ML-DFT (r2SCAN) predicts that Pd3PtS6Tl2 [P-3m1] has a hole mass of 0.9 m_e.